Estimated by a model fitted to DFT

We ran surrogate r²SCAN on diffusion of interstitial chromium in alumina (Al2O3) [R-3c, rhombohedral] (corundum, neutral charge state) and found that its migration barrier is 2.9 eV.
When B migration by the vacancy mechanism in MgO [Fm-3m] (rock-salt, on Mg's site, paired with a vacancy of Mg, charge -1) is calculated with estimated HSE06, the migration barrier is 2.01 eV.
We ran surrogate r²SCAN on Cr migration by the vacancy mechanism in Ir [Fm-3m] (fcc, on Ir's site, paired with a vacancy of Ir) and found that its migration barrier is 2.42 eV.
We ran ML-predicted r²SCAN on As migration by the vacancy mechanism in AlN [P63mc] (wurtzite, on Al's site, paired with a vacancy of Al, charge -1) and found that its migration barrier is 2.91 eV.